Estimates for ideal, clean interfaces

When Cu(111) on a MoSi2(101) substrate is calculated with estimated r2SCAN+rVV10 (remark: this method has passed no lab check, and failed one on pairs that react), the work of separation is 3.49 J m⁻².
We ran estimated r2SCAN+rVV10 on Fd-3m YIr2(111) on I4/mmm MoSi2(110) and found that its work of separation is 3.73 J m⁻².
When an YB6(111)/TiSi2(010) [Fddd] junction is calculated with estimated r2SCAN+rVV10, the work of separation is 2.33 J m⁻².
When a LiTl(110)/A15 W(110) junction is calculated with estimated r2SCAN+rVV10, the work of separation is 2.59 J m⁻².
We ran estimated r2SCAN+rVV10 on a Cu(111)/Os(10-11) junction and found that its work of separation is 4.54 J m⁻².
We ran estimated r2SCAN+rVV10 on a Pd2B(110)/ScPt(110) junction and found that its work of separation is 2.63 J m⁻².
When P63/mcm Hf5Ge3(10-10) on Fddd BaAu2P4(001) is calculated with estimated r2SCAN+rVV10 (remark: this method failed a lab check: work of separation), the work of separation is 3.45 J m⁻².
We ran estimated r2SCAN+rVV10 on a Pt(100)/Gd3GaO6(110) junction (remark: this method failed a lab check: work of separation) and found that its work of separation is 1.66 J m⁻².
We ran estimated r2SCAN+rVV10 on an YbHg(100)/Ir2Si(010) junction and found that its work of separation is 3.34 J m⁻².
We ran estimated r2SCAN+rVV10 on a Mo2B(211)/CuAu(001) junction and found that its work of separation is 3.9 J m⁻².
We ran estimated r2SCAN+rVV10 on a Cu(110)/Ge2As2Te5(0001) junction (remark: this method failed a lab check: work of separation) and found that its work of separation is 1.46 J m⁻².
We ran estimated r2SCAN+rVV10 on a PbBr2(001)/CaO2H2(0001) junction and found that its work of separation is 0.26 J m⁻².
When a LaMg(111)/LiNbO2(0001) junction is calculated with estimated r2SCAN+rVV10 (remark: this method failed a lab check: work of separation), the work of separation is 1.48 J m⁻².
When a Ba3MgNb2O9(11-20)/ZnAl2S4(110) junction is calculated with estimated r2SCAN+rVV10, the work of separation is 1.13 J m⁻².
We ran estimated r2SCAN+rVV10 on a TbMg(110)/RuSi(110) junction (remark: this method failed a lab check: work of separation) and found that its work of separation is 3.2 J m⁻².
When a Ti4O5(101)/HfSiS(001) junction is calculated with estimated r2SCAN+rVV10, the work of separation is 1.69 J m⁻².